Estimates, from a fitted model

Columns: ML-estimated melting point [K]; ML-estimated tensile modulus [GPa]
Zn3MoO6 | 1412 107
Pr₂₆Ru₈Pb₉ | 1203 61
Zr₂MoSe₂O₁₂ | 1189 78
YInSF₄ | 1263 72
RbMg₂ [Imma, #74] | 647 18.6
RbSnBr₃ [Pm-3m, #221] | 691 22.4
Rh3Sn4 [R-3m] | 1413 151
Mn₃Fe | 1432 187